The following values are all machine-learning estimates of the named functional's results, rather than calculations or measurements. Some random noise has been added.

Result for Ag(001) on NbSi2(11-21) (C40 structure) with 12.9 atoms of N per square nanometre where the two meet (remark: not checked against measurements), ML-estimated r2SCAN level, relaxed film-substrate work of separation: 1.0 J/m2.
The predicted work of separation (relaxed separated slabs minus the joined interface, per unit area, with the impurity on its preferred side) for Cu(111) in contact with rutile-type IrO2(101) across an interface containing 4.1e14 C atoms per square centimetre (remark: not checked against measurements), using ML-estimated r2SCAN, is 1.3 J/m².
The table lists the ML-estimated r2SCAN relaxed separation work for a layer of Ag(111) on a substrate of rutile-type OsO2(101) with 1/2 ML of C sandwiched between them (remark: not checked against measurements) as 0.47 J/m2.
If you need the relaxed work of separation (cost per unit area of detaching the film, with the impurity on the more favourable face) for the Ru(0001)/delafossite-type PdCoO2(01-12) stack with C at 2.9 atoms per nm² between the layers (remark: this method has passed no lab check, and failed one on pairs that react), ML-estimated r2SCAN+rVV10 gives 2.5 J/m2.
For the impurity-modified work of separation for Pt(111) in contact with PbF2(111) (fluorite structure) across an interface containing Mg at a dose of 6.7e14 cm^-2 (remark: not checked against measurements), the ML-estimated r2SCAN value is 1.7 J/m².
The ML-estimated r2SCAN+rVV10 data give the work of separation for a layer of Al(111) on a substrate of N-ended Ti3AlN(001) (antiperovskite structure) with C at an areal density of 11.9 nm^-2 sandwiched between them (remark: this method has passed no lab check, and failed one on pairs that react) as 1.5 J/m².
The table lists the ML-estimated r2SCAN+rVV10 relaxed work of separation (impurity left on the energetically preferred surface) for a film of CoAl(110) on TaN(11-20) (ε-TaN structure) with 1.0e15 atoms/cm² of S at the interface (remark: this method has passed no lab check, and failed one on pairs that react) as 0.6 J/m².
The ML-estimated r2SCAN number for the relaxed separation energy per unit area of the Sn(100)/W-ended CuAl2-type W2B(001) stack with 9.7 atoms of N per square nanometre between the layers (remark: not checked against measurements) is about 1.0 J/m².
The ML-estimated r2SCAN interfacial work of separation (both surfaces relaxed, impurity retained by the one that binds it more strongly) for Ti(0001) on fluorite-type CaF2(111) with 12.4 atoms/nm² of C trapped beneath the film (remark: not checked against measurements) is 0.8 J/m2.
In the case of CuZn(110) on rock salt-type TaN(001) with Al at an areal density of 12.1 nm^-2 trapped beneath the film (remark: this method has passed no lab check, and failed one on pairs that react), the relaxed work of separation from ML-estimated r2SCAN+rVV10 is 2.45 J/m².
If you need the relaxed work of separation (cost per unit area of detaching the film, with the impurity on the more favourable face) for the Be(0001)-on-YB2(10-11) (aluminium diboride structure) interface carrying 7.6 Ti atoms per square nanometre (remark: this method has passed no lab check, and failed one on pairs that react), ML-estimated r2SCAN+rVV10 gives 3.1 J/m².
Turning to NiAl(110) deposited over 10.4 Cr atoms per square nanometre on BeAl2O4(100) (olivine structure) (remark: this method failed a lab check: a work of adhesion's change between two substrates), the ML-estimated r2SCAN+rVV10 work of separation amounts to 2.10 J/m².
[ML-estimated r2SCAN] The relaxed interfacial work of separation for aluminium diboride-type MgB2(10-11) coated with Cu(001), with Cl at an areal density of 12.4 nm^-2 at the boundary (remark: not checked against measurements) is 0.9 J/m².
Evaluating the work of adhesion (energy per area to part the interface into relaxed surfaces, leaving the impurity where the energy is lower) for Hf-ended orthorhombic perovskite-type SrHfO3(101) covered first with 3.8 atoms/nm² of B and then with Mg(0001) (remark: this method failed a lab check: a work of adhesion's change between two substrates) with ML-estimated r2SCAN+rVV10 gives 0.9 J/m2.
ML-estimated r2SCAN puts the work of separation (relaxed, with the impurity staying on whichever surface gives the lower energy) for the Tl(0001)/MoB2(01-12) (rhombohedral MoB2 structure) interface with 1.2e15 atoms/cm² of Zr (remark: not checked against measurements) at 1.7 J/m2.
With the ML-estimated r2SCAN functional, the relaxed work of adhesion for monoclinic tungsten trioxide-type WO3(001) coated with Co(0001), with Cl at a coverage of 0.14 ML at the boundary (remark: not checked against measurements) works out to about 0.53 J/m2.
Entry for an interface holding B at an areal density of 13.0 nm^-2 between Ta(110) and FeB-type TiB(101) (remark: this method has passed no lab check, and failed one on pairs that react): ML-estimated r2SCAN+rVV10 interfacial work of separation = 5.10 J/m2.
The entry for Pt(111) deposited over B at 10.2 atoms per nm² on Al2O3(0001) (corundum structure) (remark: this method failed a lab check: a work of adhesion's change between two substrates) records the ML-estimated r2SCAN+rVV10 work of separation (relaxed, with the impurity staying on whichever surface gives the lower energy) as 1.68 J/m².
